formula	symmetry	theory	mean electron mass [electron masses]
MgCN3H6I3	P1	ML-r2SCAN+rVV10	0.57
TlSrYCl6	P-31c	ML-r2SCAN+rVV10	1.72
CsScCrF6	Imma, no. 74	ML-r2SCAN+U	3.2
CaTe2	Pa-3, no. 205	ML-r2SCAN meta-GGA	1.73